Machine-learning estimates, not calculations

Fm-3m Na2Se(110) on Pa-3 RuTe2(110) by ML-r2SCAN+rVV10 → W_sep 0.6 J m-2
cubic V (100)/tetragonal ZnIn2Te4 (100) interface by ML-r2SCAN+rVV10 (remark: this method failed a lab check: work of separation) → W_sep 1.95 J m-2
cubic NbN (100)/tetragonal Ca4P2O (001) interface by ML-r2SCAN+rVV10 (remark: this method failed a lab check: work of separation) → W_sep 1.05 J m-2
R-3m CuGaO2(01-12) on Fm-3m SnF3(110) by ML-r2SCAN+rVV10 → W_sep 0.58 J m-2
cubic PtAl (110)/cubic NbC (100) interface by ML-r2SCAN+rVV10 → W_sep 2.08 J m-2
cubic NbO (110)/cubic TbTe (100) interface by ML-r2SCAN+rVV10 → W_sep 1.45 J m-2
orthorhombic SrCO3 (100)/tetragonal BaTiO3 (100) interface by ML-r2SCAN+rVV10 → W_sep 0.88 J m-2
cubic TaN (100)/tetragonal NbP (103) interface by ML-r2SCAN+rVV10 → W_sep 2.55 J m-2